Properties predicted by machine learning for known or invented materials:

crystal; method; remark; n-type barrier height [eV]
AlGaN₂(000-1) contacted by Sb; ML-r2SCAN with HSE06 band edges; this method failed a lab check; 2.0
α-Ga₂O₃(0001) contacted by ZrB₁₂; ML-r2SCAN with HSE06 band edges; this method failed a lab check; 0.2